Li$_{3}$Zr$_{8}$Fe$_{3}$Ge$_{9}$ (space group I4/m), (310) face by ML-RPBE → carbon adsorption energy calculated with the RPBE functional 1.4 eV
hexagonal Tb(10$\bar{1}$0)/orthorhombic InPO$_{4}$(112) Schottky contact by ML-r²SCAN+rVV10 with HSE06 band edges (remark: this method failed a lab check; 4f levels left out) → n-type barrier height 0.4 eV
Zn$_{2}$SnGeAs$_{4}$ (space group I$\bar{4}$) by ML-DFT (r2SCAN) → m$_{h}$ 0.3 m_e
Ba$_{2}$SrY$_{6}$Zn$_{3}$Te$_{15}$ (space group I4/mcm), (101) face by ML-DFT (r2SCAN) → specific surface energy 0.5 J/m²
BP(110)–Sc$_{2}$Pt interface by ML-DFT (r2SCAN) → interface energy 0.3 J/m²
Eu$_{2}$SbO$_{2}$ (space group I4/mmm), neutral O vacancy defect, oxygen chemical potential at its upper limit by ML-r²SCAN+rVV10 → formation enthalpy 5.3 eV
Li3Sc2Ni2Zn3Sb5 (space group Imm2) by ML-DFT (r2SCAN) → shear modulus 45 GPa
Na$_{8}$SnP$_{4}$ (space group Fd$\bar{3}$m) by an ML model of a calculation of effective masses (r²SCAN on HSE06's structure, without spin-orbit coupling) → ⟨m$_{h}$*⟩ 2.8 m_e
YAg3P2S8 (space group C2/c), (110) surface by ML-DFT (r2SCAN) → specific surface energy 0.3 J/m²
BeAs$_{2}$ (space group C2/c), Te incorporated on the As sublattice by ML-hybrid DFT (HSE06) (remark: further charges may be stable) → ε(+/0) − E$_{v}$ 0.9 eV
CrRhTe$_{4}$ (space group P2/m) by ML-r²SCAN+rVV10 → shear modulus 17 GPa
Zn$_{3}$Hf/Al$_{2}$O$_{3}$ by ML-DFT (r2SCAN) (remark: a learned potential made the glass) → unrelaxed interfacial separation energy per unit area 1.2 J/m²
single-layer SnSe/PtTe$_{2}$ interface by ML-r²SCAN+rVV10 with HSE06 band edges (remark: this method failed a lab check) → n-type barrier height 0.9 eV
Ce(001)/Mg-terminated KMgF$_{3}$(001) by ML-r²SCAN+rVV10 with HSE06 band edges → n-type barrier height 2.6 eV
Cs$_{5}$BiMo$_{4}$O$_{16}$ (space group C2/c), Nb incorporated on the Mo sublattice, at the allowed chemical potentials that minimize its formation energy by ML-r²SCAN with HSE06 band edges (remark: further charges may be stable) → formation energy for E$_{F}$ in the middle of the band gap 1.6 eV
a-Al$_{0.45}$Ba$_{0.28}$In$_{0.27}$O$_{1.36}$ by ML-r²SCAN+rVV10 (remark: a learned potential made the glass) → formation energy relative to the pure elements -2.8 eV atom⁻¹
O-terminated diamond(110)–YGa$_{6}$ interface by ML-r²SCAN with HSE06 band edges (remark: this method failed a lab check) → n-type barrier height 3.9 eV
amorphous Fe67B18Ta15 by ML-DFT (r2SCAN) (remark: a learned potential made the glass) → density 9.6 g/cc
TiVN2 (space group I41/amd), (105) surface by ML-DFT (r2SCAN) → workfunction 3.1 eV
a-Al$_{0.68}$Y$_{0.21}$Hf$_{0.11}$O$_{1.55}$ by ML-r²SCAN+rVV10 (remark: a learned potential made the glass) → density 4.5 g/cc
Gd3Si5 on AlGaN2(000-1) by ML-DFT (r2SCAN) → interface energy 0.4 J/m²
monolayer WSe2 on Ag(111) by ML-r²SCAN+rVV10 with HSE06 band edges (remark: this method failed a lab check) → n-type barrier height 0.5 eV
C8H11N7O5 (space group P-1) by ML-HSE06 with spin-orbit coupling where it matters → average electron effective mass 7 m_e
K$_{3}$Tl$_{2}$H$_{11}$C$_{13}$O$_{17}$ (space group F$\bar{4}$3m), (110) face, from the bulk band edges by ML-r²SCAN+rVV10 → VBM depth below vacuum 6.2 eV